Approximate values from a learned model

| Crystal | Space group | Theory | Result |
|---|---|---|---|
| Hf2CoRhIr2Al2 | #5 | ML-r2SCAN meta-GGA | volume scaling exponent of the magnetic moment 1.2 |
| Sn5Ge5Se2 | #123 | ML-r2SCAN meta-GGA | elastic constant C66 40 GPa |